These calculated values have been blurred a little, so none is exact

Within approximate HSE06, the nearest-neighbour configuration of the Sn_Hf substitutional defect and substitutional Zr on the Hf site in monoclinic HfO2 is found to have a 0/-2 level, VBM-referenced of 4.68 eV.